Estimates from a network trained on simulations for possibly hypothetical materials.

ML-r²SCAN run on crystalline Pd3Pt/a-HfO2 interface (remark: a learned potential made the glass) finished: rigid work of separation = 1.21 J m⁻²
ML-r2SCAN+rVV10 run on ScNb2S9 in P21/m, no. 11 finished: estimated energy band gap = 0.00 eV
an ML model of a learned potential run on amorphous silicon aluminum oxynitride (Al/(Si+Al) = 0.16, N/(N+O) = 0.4) finished: mass per unit volume = 2.68 g/cc
ML-DD-RSH-CAM run on BaSrC2O6 in P21/m, no. 11, Li atom occupying a Sr lattice site (remark: further charges may be stable) finished: transition level ε(0/−1) measured from the VBM = 2.27 eV
ML-r2SCAN+rVV10 run on C7H7N3O2S in P-1 finished: valence-band hole effective mass = 7.1 mₑ
ML-r²SCAN run on Zn8Zr3Y in P3m1, no. 156, (11-20) surface finished: surface energy per unit area = 1.60 J m⁻²
ML-r²SCAN run on V2Pt7Mg3 in R-3m, no. 166 finished: G = 73 GPa
ML-HSE run on SrSi2B2O8 in P-1, no. 2 finished: estimated energy band gap = 7.99 eV
ML-HSE06+SOC run on In0.75Ga0.25As/Al0.8125Ga0.1875P0.25Sb0.75 on InP(001) (remark: this method failed a lab check) finished: CBO (Al0.8125Ga0.1875P0.25Sb0.75 − In0.75Ga0.25As) = 1.00 eV
ML-r²SCAN run on Co0.84Zr0.13Ni0.03 metallic glass (remark: a learned potential made the glass; the modulus is about 15% above a fully relaxed glass's) finished: Young's modulus = 144 GPa
ML-r²SCAN run on Ba3CaTlIn3I4O24 in P1 finished: me* = 0.55 mₑ
ML-r²SCAN run on GaMg2CuSe4 in I-42m, no. 121 finished: clamped-ion permittivity ε∞ computed with the r2SCAN functional = 6.11